Neural-network predictions for possibly hypothetical materials (not first-principles results):

According to ML-DFT (r2SCAN), the Ta₃Be/ZrO₂ interface (remark: a learned potential made the glass) has a unrelaxed work of separation of 3.7 J/m².